Estimates for ideal, clean interfaces

compound & method & remark & work of separation [J/m²] \\
\hline
tetragonal W2B(001)/tetragonal NbAs(001) junction & ML-r²SCAN+rVV10 & - & 5.2 \\
P63/mmc Lu(10-11) on P21/m TaSe3(10-1) & ML-r²SCAN+rVV10 & - & 3 \\
cubic AuZn(100)/orthorhombic ZnSb(100) junction & ML-r²SCAN+rVV10 & this method failed a lab check: work of separation & 1.2 \\
cubic YMg(100)/cubic Ir(110) junction & ML-r²SCAN+rVV10 & - & 5.2 \\
cubic Si(110)/α-GaF3(01-12) junction & ML-r²SCAN+rVV10 & - & 1.3 \\
cubic YZn(110)/cubic SnF3(110) junction & ML-r²SCAN+rVV10 & this method failed a lab check: work of separation & 2.5 \\
orthorhombic FeAl6(100)/orthorhombic NiGe(001) junction & ML-r²SCAN+rVV10 & - & 2.6 \\
tetragonal FePt(100)/B2 NdZn(110) junction & ML-r²SCAN+rVV10 & - & 3.6 \\
film of Zn(0001) on monazite-structured LaPO4(010) & ML-r²SCAN+rVV10 & this method failed a lab check: a work of adhesion's change between two substrates & 0.4 \\
body-centered cubic Mo(110)/rhombohedral MgTiO3(01-12) junction & ML-r²SCAN+rVV10 & this method failed a lab check: work of separation & 2 \\
cubic YMg(100)/orthorhombic FeAl3Si2(001) junction & ML-r²SCAN+rVV10 & - & 2.8 \\
Nowotny–Juza LiZnN(110)/NaCl-type LuN(100) junction & ML-r²SCAN+rVV10 & - & 2 \\
Im-3m Fe(100) on Cmcm TaB(010) & ML-r²SCAN+rVV10 & - & 4.9 \\
orthorhombic MoP2(010)/hexagonal SrAg5(10-10) junction & ML-r²SCAN+rVV10 & - & 1.7 \\
film of Re(0001) on Si3N4(10−10) (α-silicon nitride type) & ML-r²SCAN+rVV10 & this method failed its lab check & 2.7 \\
hexagonal Hf5Si3(10-10)/cubic Laves phase ZrW2(110) junction & ML-r²SCAN+rVV10 & - & 6.2 \\
film of TiAl(101) on rock salt-structured KBr(110) & ML-r²SCAN+rVV10 & this method failed a lab check: a work of adhesion's change between two substrates & 0.4 \\
P42/mnm RuO2(100) on I41md NbAs(103) & ML-r²SCAN+rVV10 & - & 1.7 \\
hexagonal Mg(10-11)/B35 CoSn(20-21) junction & ML-r²SCAN+rVV10 & - & 1.9 \\
bcc Cr(111)/rhombohedral PdCoO2(01-12) junction & ML-r²SCAN+rVV10 & - & 3.4 \\
half-Heusler TaRuSb(110)/chalcopyrite AgGaTe2(110) junction & ML-r²SCAN+rVV10 & - & 2 \\
Pa-3 CoS2(100) on Fd-3m ZnAl2O4(100) & ML-r²SCAN+rVV10 & this method failed a lab check: work of separation & 1.5 \\
tetragonal Nb5Si3(101)/TaN(10-11) [P-62m] junction & ML-r²SCAN+rVV10 & - & 3.4 \\
fluorite-type PtIn2(110)/orthorhombic perovskite NaMgF3(001) junction & ML-r²SCAN+rVV10 & this method failed a lab check: work of separation & 0.4 \\